Machine-learning estimates, not calculations

According to surrogate HSE06, a defect pair of Na at an interstitial site and a vacant O site in m-hafnia (remark: shallow levels aren't counted) has a transition level above valence band (+3/+1) of 3.44 eV.
At the ML-predicted HSE06 level, O migration by the vacancy mechanism in SiC (P63mc) (4H, on Si's site, paired with a vacancy of Si, charge -2) shows a migration barrier of 6.39 eV.